Surrogate-model predictions

Q: What does ML-r2SCAN+rVV10 give for cubic gallium phosphide (100) on tetragonal AlGaAs2(001) [zincblende (100)]?
A: The work of separation per unit area is 1.97 J m⁻².

Q: What does ML-r2SCAN+rVV10 give for copper(111) on C54-structured titanium disilicide (111) (remark: this method has passed no lab check, and failed one on pairs that react)?
A: The interface separation energy is 2.81 J m⁻².

Task: estimate the ML-r2SCAN+rVV10 result for cubic niobium-germanium(111) on β-Zr2N2S(0001) (remark: this method failed a lab check: work of separation).
Answer: work of separation per unit area 2.69 J m⁻²

Q: What does ML-r2SCAN+rVV10 give for Cu3Au-type NbIr3(110) on orthorhombic scandium digermanide (021)?
A: The work of separation per unit area is 4.29 J m⁻².